ML estimates for known or invented materials (not simulated directly).

Calculations on BaAgP [P63/mmc] with ML-HSE yield a predicted band gap of 0.8 eV.